Compound  Symmetry  System  Functional  Ionization potential (IP) [eV]
BeAl2O4  Fd-3m  (100) surface  ML-r²SCAN  6.53
lithium magnesium orthophosphate (LiMgPO4)  Pna21  (100) surface  ML-r²SCAN  6.47
(201)-oriented Bi4 In4 Mg1 S20 Sr7 surface  C2/m  -  ML-r2SCAN+rVV10  5.37
(010)-oriented Al1 Au1 La2 Se5 surface  Cmc21  -  ML-r2SCAN+rVV10  5.52
(211)-oriented Br6 Cd1 Mg1 Rb2 surface  Fm-3m  -  ML-r2SCAN+rVV10  6.84
(104)-oriented Ba1 Ca1 F2 P2 Zn2 surface  P4/nmm  -  ML-r²SCAN  3.59
(101)-oriented Ca4 Se3 Te1 surface  C2/m  -  ML-r2SCAN+rVV10  4.82
Ag2Si12H12  Fm-3  (111) surface  ML-r2SCAN+rVV10  5.28
(101)-oriented Ca1 Cl4 Zn1 surface  Pbcn  -  ML-r2SCAN+rVV10  7.78
(001)-oriented C6H7O3F surface  P1  -  ML-r2SCAN+rVV10  6.05
RbLi3TiTeSe3  P212121  (001) surface  ML-r2SCAN+rVV10  4.61
(101)-oriented Al1 Cu1 N4 W2 surface  Pnnm  -  ML-r²SCAN  4.11
(10-2)-oriented Ga2 Na4 Te5 surface  P21/c  -  ML-r²SCAN  4.65
(21-31)-oriented La3 O6 W1 surface  R-3  -  ML-r2SCAN+U  3.02
(110)-oriented Be1 Ge1 N2 surface  Pna21  -  ML-r²SCAN  5.62
(010)-oriented Mg3 O8 Ta2 surface  C2/m  -  ML-r²SCAN  6.68